Compound & Symmetry & Theory & Imaginary part of the interband dielectric function at 0.75 eV \\
\hline
orthorhombic Pr$_{2}$Zr$_{18}$Cu$_{3}$Ge$_{12}$N & Cmc2$_{1}$ & ML-r2SCAN & 35.9 \\
triclinic AlNi$_{2}$Pd & P$\bar{1}$ & ML-r2SCAN & 50.3 \\
hexagonal W$_{2}$YC & P6$_{3}$/mmc & ML-r2SCAN & 40.7 \\
cubic ScHfCuGa & F$\bar{4}$3m & ML-r2SCAN & 35.1 \\
tetragonal PdCu$_{5}$As & P4/mmm & ML-r2SCAN & 38.5 \\
hexagonal RhPd$_{3}$Si$_{2}$ & P$\bar{6}$2m & ML-r2SCAN & 27.8 \\
tetragonal HfPt$_{3}$Ge$_{2}$ & P$\bar{4}$2m & ML-r2SCAN & 30.7 \\
orthorhombic Zr$_{3}$Ag$_{2}$N & Cmmm & ML-r2SCAN & 39.1 \\
YTiPGa2 & I-4m2 & ML-r2SCAN & 31.8 \\
tetragonal MgLuAl$_{2}$ & P4/mmm & ML-r2SCAN & 20.1 \\
tetragonal Ir$_{4}$AuZn$_{4}$ & I4/mmm & ML-r2SCAN & 47.4 \\
hexagonal ScCo$_{6}$Ge$_{6}$ & P6/mmm & ML-r2SCAN & 41.6 \\
Ga3NiIrCuAl3 & P-62m & ML-r2SCAN & 51.0 \\
monoclinic RhAu$_{2}$Zn$_{6}$ & C2/m & ML-r2SCAN & 44.2 \\
monoclinic Ba$_{4}$CuBi$_{4}$As & Pm & ML-r2SCAN+rVV10 & 12.8 \\
monoclinic MoRh$_{2}$Ir$_{8}$ & C2/m & ML-r2SCAN & 139 \\
tetragonal LaMgNbIr$_{2}$ & I$\bar{4}$m2 & ML-r2SCAN & 42.3 \\
orthorhombic Ce$_{2}$RhGa$_{5}$ & Cmcm & ML-r2SCAN & 48.7 \\
rhombohedral Au$_{3}$Pd$_{3}$Ge & R$\bar{3}$m & ML-r2SCAN & 52 \\
tetragonal LaRu$_{2}$As$_{2}$ & I4/mmm & ML-r2SCAN & 19.7 \\
Ga2CoGe & P4/mmm & ML-r2SCAN & 38.5 \\
monoclinic NiInTe$_{4}$ & P2/m & ML-r2SCAN+rVV10 & 42.0 \\
rhombohedral Cu$_{12}$As$_{5}$ & R32 & ML-r2SCAN & 37.3 \\
hexagonal Hf$_{6}$RuGe$_{2}$ & P$\bar{6}$2m & ML-r2SCAN & 44.8 \\
tetragonal Ti$_{4}$Fe$_{5}$Ga & P4/mmm & ML-r2SCAN & 17.7 \\
rhombohedral Y$_{4}$MgRu$_{2}$Cu & R$\bar{3}$m & ML-r2SCAN & 36.6 \\
tetragonal Zr$_{4}$NiGe & I422 & ML-r2SCAN & 69 \\
hexagonal HfNiAl$_{4}$ & P$\bar{6}$2m & ML-r2SCAN & 49.5 \\
Sc3Ir2In & P4/mmm & ML-r2SCAN & 38.5 \\
monoclinic Ba$_{2}$LaAl$_{2}$P$_{4}$ & C2/m & ML-r2SCAN+rVV10 & 6.8 \\
orthorhombic Mg$_{4}$ZnPd$_{3}$Pt$_{4}$Au$_{12}$ & Pnnm & ML-r2SCAN & 40.9 \\
cubic CaCu$_{4}$Zn & F$\bar{4}$3m & ML-r2SCAN & 49.5 \\